A fitted model's guesses for possibly hypothetical materials

amorphous Co78Ba22 oxide / ML-r2SCAN+rVV10 (remark: a learned potential made the glass) / Young's modulus: 64 GPa
aluminum barium indium oxide glass (Al0.51Ba0.32In0.17O1.34) / ML-r2SCAN+rVV10 (remark: a learned potential made the glass) / Young's modulus: 72 GPa
amorphous Ti64H30N6 at 2.288 g/cm³ / ML-r2SCAN+rVV10 (remark: a learned potential made the glass) / Young's modulus: 133 GPa
H-Mg glass (36 at.% Mg, balance H, ρ = 1.650 g/cm³) / ML-r2SCAN+rVV10 (remark: a learned potential made the glass) / Young's modulus: 50 GPa
glassy Y-Zr-Co (46 at.% Zr and 7 at.% Co, balance Y) / ML-DFT (r2SCAN) (remark: a learned potential made the glass; the modulus is about 15% above a fully relaxed glass's) / Young's modulus: 47 GPa
amorphous Lu89Y11 oxide / ML-r2SCAN+rVV10 (remark: a learned potential made the glass) / Young's modulus: 118 GPa
Ta-Sb-S glass (28 at.% Sb and 28 at.% S, balance Ta) / ML-r2SCAN+rVV10 (remark: a learned potential made the glass) / Young's modulus: 75 GPa
SiZrON glass (22.8 at.% Si, 13.4 at.% Zr, 46.6 at.% O and 17.2 at.% N) / ML-r2SCAN+rVV10 (remark: a learned potential made the glass) / Young's modulus: 115 GPa
Se-As glass (11 at.% As, balance Se) / ML-r2SCAN+rVV10 (remark: a learned potential made the glass) / Young's modulus: 12 GPa
amorphous In68P18Zn9Y5 oxide / ML-r2SCAN+rVV10 (remark: a learned potential made the glass) / Young's modulus: 93 GPa
boron strontium zirconium oxide glass (B0.82Sr0.15Zr0.03O1.44) / ML-r2SCAN+rVV10 (remark: a learned potential made the glass) / Young's modulus: 48 GPa
Te-Ge-Sn-Se glass (27 at.% Ge, 20 at.% Sn and 7 at.% Se, balance Te) / ML-r2SCAN+rVV10 (remark: a learned potential made the glass) / Young's modulus: 27 GPa
amorphous Ti66Al17Sr17 oxide / ML-r2SCAN+rVV10 (remark: a learned potential made the glass) / Young's modulus: 106 GPa
indium niobium boron oxide glass (In0.65Nb0.25B0.1O1.75) / ML-r2SCAN+rVV10 (remark: a learned potential made the glass) / Young's modulus: 96 GPa
amorphous In62Ga27Zn11 oxide / ML-r2SCAN+rVV10 (remark: a learned potential made the glass) / Young's modulus: 108 GPa
P-Se-Te glass (34 at.% Se and 32 at.% Te, balance P) / ML-r2SCAN+rVV10 (remark: a learned potential made the glass) / Young's modulus: 17 GPa